* Y2OS2 in P21/c, F at the S position (F_{S}): ML-HSE06 hybrid DFT (remark: further charges may be stable) (1+/0) level relative to the valence band maximum 3.53 eV